Estimates from a network trained on simulations for possibly hypothetical materials (not simulated directly):

amorphous Si-Te-Se (33 at.% Te and 24 at.% Se, balance Si) was studied in ML-r2SCAN+D3 (remark: a learned potential made the glass), where its E_form equals -0.1 eV per atom.
the Zn(0001)/LiNbO₃(112̄0) interface was studied in ML-r2SCAN+rVV10 (remark: this method failed a lab check), where its interface separation energy equals 0.5 J m-2.
Within ML-r²SCAN, SnPd₂Yb (Fm3̄m, No. 225) is found to have an intrinsic resistivity at 300 K of 40 μΩ-cm.
Within ML-r2SCAN, quasi-harmonic to first order, Fe₃UB₂ (P6/mmm, No. 191) is found to have a r2SCAN-calculated average linear thermal expansivity at room temperature of 9 ppm/K.
Within ML-r²SCAN, Tl₂Zn₅S₈ (C2, No. 5) is found to have an ε∞ (r2SCAN) of 6.4.
Within ML-r²SCAN, the (2 0 1) surface plane of Zr₂CoFe₅ (Pbam, No. 55) is found to have a WF of 4.1 eV.
Within an ML model of a dielectric-dependent hybrid with spin–orbit coupling, β-Al0.5In0.25Ga1.25O3/β-Al1.25Ga0.75O3 on β-Ga2O3(001) (remark: this method failed a lab check) is found to have an Ev(β-Al₀.₅In₀.₂₅Ga₁.₂₅O₃) - Ev(β-Al₁.₂₅Ga₀.₇₅O₃) of 0.3 eV.
TiBaS₃ (Pnma, No. 62) was studied in ML-r²SCAN, where its hole mass equals 0.8 m₀.